# Properties predicted by machine learning for real and hypothetical materials

With ML-HSE06 hybrid DFT, we obtain for Si<sub>26.2</sub>La<sub>11.7</sub>Sc<sub>1.2</sub>O<sub>39</sub>N<sub>21.9</sub> glass (remark: a learned potential made the glass) a predicted electronic gap counting tail states of 4.3 eV. With ML-r2SCAN meta-GGA, we obtain for La/Mg/Y-doped SiO<sub>2</sub> glass (7 cation % La, 7 cation % Mg and 4 cation % Y) (remark: a learned potential made the glass) a predicted electronic gap counting tail states of 4.5 eV. Calculations on Si-La-Al-O glass (cation ratio Si:La:Al = 64:21:15) with ML-r2SCAN meta-GGA (remark: a learned potential made the glass) yield a predicted electronic gap counting tail states of 4.4 eV. With ML-r2SCAN meta-GGA, we obtain for Mg-doped SiO<sub>2</sub> glass (14 cation % Mg) (remark: a learned potential made the glass) a predicted electronic gap counting tail states of 4.7 eV. With ML-HSE06 hybrid DFT, we obtain for silicon-antimony-selenium glass (12 at.% Si, 12 at.% Sb and 76 at.% Se) (remark: a learned potential made the glass) a predicted bandgap energy with band tails omitted of 2.0 eV. Calculations on Si<sub>26.9</sub>Y<sub>5.7</sub>Sc<sub>5.3</sub>O<sub>46</sub>N<sub>16.2</sub> glass with ML-HSE06 hybrid DFT (remark: a learned potential made the glass) yield a predicted electronic gap counting tail states of 4.6 eV. With ML-HSE06 hybrid DFT, we obtain for amorphous As19S54Te27 (remark: a learned potential made the glass) a predicted bandgap energy with band tails omitted of 1.9 eV. With ML-HSE06 hybrid DFT, we obtain for antimony-selenium-sulfur glass (7 at.% Sb, 51 at.% Se and 42 at.% S) (remark: a learned potential made the glass) a predicted bandgap energy with band tails omitted of 2.3 eV.